Surrogate-model predictions

With estimated r2SCAN+rVV10, we obtain for Na(110) on BiOCl(001) (matlockite structure) (remark: this method failed a lab check: a work of adhesion's change between two substrates) an interfacial cleavage energy of 0.64 J/m^2. With estimated r2SCAN+rVV10, we obtain for Fd-3m LiGa(100) on Pn-3m Cu2O(111) (remark: this method failed a lab check: work of separation) a work of separation (WoS) of 1.78 J/m^2. Calculations on P63/mmc Hf(10-11) on I4/mmm Ba3In2O6(001) with estimated r2SCAN+rVV10 (remark: this method failed a lab check: work of separation) yield a work of separation (WoS) of 2.34 J/m^2. With estimated r2SCAN+rVV10, we obtain for Pm-3m SrMg (111) on top of Pm-3m ZrRu (100) a work of separation (WoS) of 3.27 J/m^2. Calculations on Pa-3 RuTe2 (100) on top of Fm-3m SrTe (100) with estimated r2SCAN+rVV10 yield a work of separation (WoS) of 0.56 J/m^2. With estimated r2SCAN+rVV10, we obtain for P63/m Ti3Se4(10-10) on Pm-3m Pd3Sn(110) a work of separation (WoS) of 1.9 J/m^2. With estimated r2SCAN+rVV10, we obtain for P63/mmc Be (0001) on top of I4/m Ga2Te5 (100) (remark: this method failed a lab check: work of separation) a work of separation (WoS) of 0.44 J/m^2. With estimated r2SCAN+rVV10, we obtain for P6/mmm ScB2(10-11) on Cmce Ga(001) a work of separation (WoS) of 2.2 J/m^2.